These calculated values have been blurred a little, so none is exact.

[approximate DFT-r2SCAN] The impurity segregation energy (interface minus bulk In0.5Al0.5As) for Cd substituting for Al, Ga or In at the In0.5Al0.5As/In0.5Ga0.5As(001) interface (impurity sheet density 1.44×10¹⁴ cm⁻²) is about -0.14 eV.
With the approximate DFT-HSE06 functional, the impurity segregation energy (interface minus bulk Si0.75Ge0.25) for lead occupying Ge or Si lattice sites at the interface of Si0.75Ge0.25 on (110)-oriented silicon (impurity sheet density 1.19×10¹⁴ cm⁻²) (remark: the alloy is an ordered stand-in) works out to about -0.05 eV.
At the approximate DFT-r2SCAN level, the impurity segregation energy (interface minus bulk In0.5Ga0.5P) for O substituting for As or P at the In0.5Ga0.5P/GaAs(001) interface (impurity sheet density 0.78×10¹⁴ cm⁻²) is about -0.05 eV.
The approximate DFT-r2SCAN result for the solute segregation energy ΔE_seg referenced to a bulk-like site in Si of Sn incorporated on Ge or Si sites at the boundary between the Ge layer and the underlying Si(110) (impurity sheet density 0.8×10¹⁴ cm⁻²) is about 0.04 eV.
According to approximate DFT-r2SCAN, the impurity segregation energy (interface minus bulk Si0.75Ge0.25) for zinc occupying Ge or Si lattice sites at the interface of Si0.75Ge0.25 on (110)-oriented silicon (impurity sheet density 1.19×10¹⁴ cm⁻²) (remark: the alloy is an ordered stand-in) equals about 0.03 eV.
Method: approximate DFT-HSE06; property: impurity segregation energy (interface minus bulk Si0.75Ge0.25); structure: an interstitial Cu atom at the Si0.75Ge0.25-on-Si(110) interface (impurity sheet density 1.19×10¹⁴ cm⁻²) (remark: the alloy is an ordered stand-in); value: -0.05 eV.
What does approximate DFT-r2SCAN give for the solute segregation energy ΔE_seg referenced to a bulk-like site in Si of magnesium occupying Ge or Si lattice sites at the interface of Si0.5Ge0.5 on (001)-oriented silicon (impurity sheet density 0.84×10¹⁴ cm⁻²) (remark: the alloy is an ordered stand-in)? about -0.6 eV.
Method: approximate DFT-HSE06; property: solute segregation energy ΔE_seg referenced to a bulk-like site in Ge; structure: bismuth occupying the germanium site at the interface of GaAs grown on (001)-oriented germanium (impurity sheet density 1.55×10¹⁴ cm⁻²); value: -0.11 eV.
The approximate DFT-HSE06 result for the impurity segregation energy (interface minus bulk Si0.75Ge0.25) of aluminum occupying Ge or Si lattice sites at the interface of Si0.75Ge0.25 on (001)-oriented silicon (impurity sheet density 1.69×10¹⁴ cm⁻²) (remark: the alloy is an ordered stand-in) is 0.03 eV.
